formula & symmetry & system & method & remark & result \\
\hline
K2Ge(SO4)2 & R-3m & Tl on Ge's site, in the growth that favours it most & ML-r²SCAN with HSE06 band edges & further charges may be stable & formation energy with Fermi level in mid gap -0.37 eV \\
CdZnTe$_2$ & No. 31 & Li-for-Zn substitution, growth conditions giving the lowest defect formation energy & ML-r²SCAN+rVV10 with HSE06 band edges & further charges may be stable & formation energy with Fermi level in mid gap -0.13 eV \\
CdSeSbB & No. 9 & Sb antisite on the B site, growth conditions giving the lowest defect formation energy & ML-r²SCAN+rVV10 with HSE06 band edges & further charges may be stable & formation energy with Fermi level in mid gap 2.17 eV \\
Ag$_4$ZrSe$_4$ & No. 121 & missing Se atom, growth conditions giving the lowest defect formation energy & ML-r²SCAN+rVV10 with HSE06 band edges & further charges may be stable & formation energy with Fermi level in mid gap 2.39 eV \\
CuBe$_2$AlTe$_4$ & No. 31 & Ag at an interstitial site & an ML model of the study of a defect (r²SCAN+rVV10, against HSE06's band edges) & further charges may be stable & defect's formation energy in mid-gap, under the growth that favours it 2.07 eV \\
ZnGeP2 & I-42d & Si on P's site & an ML model of the study of a defect (r²SCAN, against HSE06's band edges) & further charges may be stable & defect's formation energy in mid-gap, under the growth that favours it 1.14 eV \\
ZnBe$_3$Se$_4$ & No. 31 & Li-for-Be substitution & an ML model of the study of a defect (r²SCAN+rVV10, against HSE06's band edges, with one trapped carrier's self-interaction removed) & further charges may be stable & defect's formation energy in mid-gap, under the growth that favours it -0.42 eV \\
BaSrO$_2$ & No. 62 & interstitial O, growth conditions giving the lowest defect formation energy & ML-r²SCAN with HSE06 band edges & further charges may be stable & formation energy with Fermi level in mid gap 0.87 eV \\
Ga$_2$GeSe & No. 122 & missing Ge atom, growth conditions giving the lowest defect formation energy & ML-r²SCAN with HSE06 band edges & further charges may be stable & formation energy with Fermi level in mid gap 2.03 eV \\
copper zinc germanium selenide & No. 121 & Zn antisite on the Cu site, growth conditions giving the lowest defect formation energy & ML-r²SCAN with HSE06 band edges & further charges may be stable & formation energy with Fermi level in mid gap 0.35 eV \\
BaCoS$_2$ & No. 2 & Cl-for-S substitution, growth conditions giving the lowest defect formation energy & ML-r²SCAN+rVV10 with HSE06 band edges & further charges may be stable & formation energy with Fermi level in mid gap 1.01 eV \\
Ca2HfSnN4 & R-3m & Co on Sn's site & an ML model of the study of a defect (r²SCAN, against HSE06's band edges) & further charges may be stable & defect's formation energy in mid-gap, under the growth that favours it 2.18 eV \\
strontium zirconate & No. 55 & H at an interstitial site & an ML model of the study of a defect (r²SCAN, against HSE06's band edges) & further charges may be stable & defect's formation energy in mid-gap, under the growth that favours it 0.77 eV \\
BiAlO$_3$ & No. 161 & interstitial Bi & an ML model of the study of a defect (r²SCAN, against HSE06's band edges) & further charges may be stable & defect's formation energy in mid-gap, under the growth that favours it 7.31 eV \\
zinc orthotellurate & No. 148 & interstitial Te, growth conditions giving the lowest defect formation energy & ML-r²SCAN with HSE06 band edges & further charges may be stable & formation energy with Fermi level in mid gap 3.08 eV \\
Li5GeP3 & P21/c & P on Li's site, in the growth that favours it most & ML-r²SCAN with HSE06 band edges & further charges may be stable & formation energy with Fermi level in mid gap 1.87 eV \\
Ba3SrZn2W2O12 & R3m & Mn on Zn's site, in the growth that favours it most & ML-r²SCAN with HSE06 band edges & further charges may be stable & formation energy with Fermi level in mid gap -1.17 eV \\
Li$_3$TaTe$_4$ & No. 215 & Fe-for-Ta substitution, growth conditions giving the lowest defect formation energy & ML-r²SCAN+rVV10 with HSE06 band edges & further charges may be stable & formation energy with Fermi level in mid gap 1.23 eV \\
InAl$_2$P$_3$ & No. 9 & Mg-for-Al substitution, growth conditions giving the lowest defect formation energy & ML-r²SCAN with HSE06 band edges & further charges may be stable & formation energy with Fermi level in mid gap 0.54 eV \\
NbSe2Cl2 & P-1 & Te on Cl's site & an ML model of the study of a defect (r²SCAN+rVV10, against HSE06's band edges) & further charges may be stable & defect's formation energy in mid-gap, under the growth that favours it 0.98 eV \\
Mg$_3$ZnTe$_4$ & No. 215 & Ag-for-Mg substitution, growth conditions giving the lowest defect formation energy & ML-r²SCAN+rVV10 with HSE06 band edges & further charges may be stable & formation energy with Fermi level in mid gap 0.26 eV \\
BaY$_2$Si$_2$O$_7$F$_2$ & No. 2 & As-for-Si substitution, growth conditions giving the lowest defect formation energy & ML-r²SCAN with HSE06 band edges & further charges may be stable & formation energy with Fermi level in mid gap 0.99 eV \\
magnesium boron nitride & No. 123 & Au-for-N substitution & an ML model of the study of a defect (r²SCAN, against HSE06's band edges) & further charges may be stable & defect's formation energy in mid-gap, under the growth that favours it 3.52 eV \\